Surrogate-model predictions

Task: estimate the ML-HSE06 result for the nitrogen-sodium pair (N(O)–Na(i)) in baddeleyite (zirconia).
Answer: Eb for (N(O)–Na(i))^{0} from N(O)^{-} + Na(i)^{+} (positive if bound) 0.34 eV

Q: What does ML-HSE06 give for the aluminum-oxygen pair (Al(Hf)–O(i)) in ferroelectric orthorhombic hafnium oxide?
A: The Eb for (Al(Hf)–O(i))^{+} from Al(Hf)^{-} + O(i)^{2+} (positive if bound) is 1.55 eV.

Q: What does estimated HSE06 give for I on Si's site next to interstitial O in diamond cubic Si (Fd-3m)?
A: The Eb for (I(Si)–O(i))^{0} from I(Si)^{0} + O(i)^{0} (positive if bound) is 0.22 eV.

Q: What does surrogate HSE06 give for S on N's site next to Ta on Al's site in wurtzite AlN (P63mc)?
A: The Eb for neutral pair from neutral constituents (positive if bound) is 1.1 eV.

Task: estimate the estimated HSE06 result for the sulfur-cobalt pair (S(C)–Co(i)) in carbon (Fd-3m).
Answer: Eb for (S(C)–Co(i))^{0} from S(C)^{0} + Co(i)^{0} (positive if bound) 2.08 eV

Task: estimate the surrogate HSE06 result for the chlorine-fluorine pair (Cl(i)–F(i)) in bixbyite indium oxide (Ia-3).
Answer: Eb for neutral pair from neutral constituents (positive if bound) 2.32 eV

Q: What does ML-estimated HSE06 give for the carbon-indium pair (C(O)–In(La)) in rhombohedral perovskite lanthanum aluminate?
A: The Eb for (C(O)–In(La))^{2-} from C(O)^{2-} + In(La)^{0} (positive if bound) is 0.54 eV.

Task: estimate the ML-predicted HSE06 result for the nitrogen-antimony pair (N(Si)–Sb(Si)) in 4H-silicon carbide.
Answer: Eb for EF = Ev + Eg/2 (positive if bound) -0.05 eV

Q: What does estimated HSE06 give for the magnesium-tin pair (Mg(Si)–Sn(Si)) in beta-silicon nitride?
A: The Eb for (Mg(Si)–Sn(Si))^{4-} from Mg(Si)^{2-} + Sn(Si)^{2-} (positive if bound) is -1.43 eV.

Q: What does ML-estimated HSE06 give for the beryllium-oxygen pair (Be(Ga)–O(i)) in gallium arsenide?
A: The Eb for neutral pair from neutral constituents (positive if bound) is 0.35 eV.

Q: What does ML-estimated HSE06 give for the silicon-strontium pair (Si(Ga)–Sr(Ga)) in gallium nitride?
A: The Eb for (Si(Ga)–Sr(Ga))^{+} from Si(Ga)^{+} + Sr(Ga)^{0} (positive if bound) is 0.45 eV.

Q: What does surrogate HSE06 give for the potassium-sulfur pair (K(Ge)–S(Ge)) in germanium?
A: The Eb for (K(Ge)–S(Ge))^{-} from K(Ge)^{-} + S(Ge)^{0} (positive if bound) is 2.51 eV.